Machine-learning estimates, not calculations

ML-estimated r²SCAN+rVV10 gives cubic BN (100) deposited on tetragonal AgInSe2 (110) an interface separation energy of 1.03 J m⁻².
ML-estimated r²SCAN+rVV10 predicts that R-3m Bi2GeTe4(0001) on P3121 BaZnO2(0001) has an interface separation energy of 0.35 J m⁻².
ML-estimated r²SCAN+rVV10 predicts that NaTl-type LiGa (110) deposited on defect chalcopyrite ZnIn2Te4 (100) (remark: this method failed a lab check: work of separation) has an interface separation energy of 0.9 J m⁻².
ML-estimated r²SCAN+rVV10 gives rhombohedral LaCuO3 (01-12) deposited on tetragonal Pd4S (100) an interface separation energy of 2.45 J m⁻².
ML-estimated r²SCAN+rVV10 gives cubic Ir (110) deposited on tetragonal AlInAs2 (100) [zincblende (110)] (remark: this method failed a lab check: work of separation) an interface separation energy of 3.49 J m⁻².
ML-estimated r²SCAN+rVV10 predicts that cubic RuAl (100) deposited on cubic LaPt2 (100) has an interface separation energy of 3.62 J m⁻².
ML-estimated r²SCAN+rVV10 gives P63/mmc Li3As(10-10) on Pnma GdScO3(001) an interface separation energy of 0.88 J m⁻².
ML-estimated r²SCAN+rVV10 predicts that B2 YAg (100) deposited on orthorhombic K2Se3 (100) (remark: this method failed a lab check: work of separation) has an interface separation energy of 3.33 J m⁻².
ML-estimated r²SCAN+rVV10 gives fcc Cu (100) deposited on chalcopyrite MgGeP2 (001) (remark: this method failed a lab check: work of separation) an interface separation energy of 2.32 J m⁻².
ML-estimated r²SCAN+rVV10 predicts that hexagonal Mg (0001) deposited on tetragonal AlInP2 (001) [zincblende (100)] (remark: this method failed a lab check: work of separation) has an interface separation energy of 1.12 J m⁻².
ML-estimated r²SCAN+rVV10 predicts that TiN(001) on Ti-ended PbTiO3(100) (tetragonal perovskite structure) (remark: this method failed a lab check: a work of adhesion's change between two substrates) has a work of interfacial separation per unit area of 1.84 J m⁻².
ML-estimated r²SCAN+rVV10 predicts that cubic ThN (111) deposited on tetragonal TiGa3 (001) has an interface separation energy of 3.17 J m⁻².
ML-estimated r²SCAN+rVV10 predicts that I4/mcm Mo5Ge3(100) on I4/mmm In(001) has an interface separation energy of 1.82 J m⁻².
ML-estimated r²SCAN+rVV10 gives bcc Na (111) deposited on kagome CoSn (0001) an interface separation energy of 1.36 J m⁻².
ML-estimated r²SCAN+rVV10 predicts that P63/mmc Ru2B3(10-12) on P42/mnm MgH2(100) (remark: this method failed a lab check: work of separation) has an interface separation energy of 2.57 J m⁻².
ML-estimated r²SCAN+rVV10 gives C49 ZrSi2 (010) deposited on trigonal Ag2F (10-10) an interface separation energy of 2.75 J m⁻².
ML-estimated r²SCAN+rVV10 predicts that P4/nmm ZrS(001) on Pcca BiGaO3(100) (remark: this method failed a lab check: work of separation) has an interface separation energy of 1.08 J m⁻².
ML-estimated r²SCAN+rVV10 predicts that cubic PtAl (110) deposited on hexagonal SrAs (10-10) (remark: this method failed a lab check: work of separation) has an interface separation energy of 1.96 J m⁻².
ML-estimated r²SCAN+rVV10 gives hexagonal Ta2GaC (0001) deposited on cubic LaPt2 (111) an interface separation energy of 3.68 J m⁻².
ML-estimated r²SCAN+rVV10 gives Rh (001) on MgB-ended MgB2 (10−14) (remark: this method has passed no lab check, and failed one on pairs that react) a work of interfacial separation per unit area of 4.09 J m⁻².
ML-estimated r²SCAN+rVV10 predicts that hexagonal BaAg5 (0001) deposited on trigonal PtSe2 (0001) has an interface separation energy of 0.97 J m⁻².
ML-estimated r²SCAN+rVV10 gives trigonal Te (10-10) deposited on orthorhombic Rb2S3 (100) an interface separation energy of 0.31 J m⁻².
ML-estimated r²SCAN+rVV10 predicts that tetragonal NbTe4 (100) deposited on tetragonal BaS3 (100) (remark: this method failed a lab check: work of separation) has an interface separation energy of 0.35 J m⁻².
ML-estimated r²SCAN+rVV10 gives Cd (0001) on ZnTiO3 (10−14) (remark: this method failed a lab check: a work of adhesion's change between two substrates) a work of interfacial separation per unit area of 0.6 J m⁻².